Estimates for ideal, clean interfaces

formula & functional & remark & work of separation [J/m²] \\
\hline
Zr(0001)/TiSi2(111) (C54 structure) interface & ML-r²SCAN+rVV10 & this method has passed no lab check, and failed one on pairs that react & 3.71 \\
film of δ-NbN(100) on anti-ThCr2Si2-type Gd2BiO2(103) & ML-r²SCAN+rVV10 & - & 1.71 \\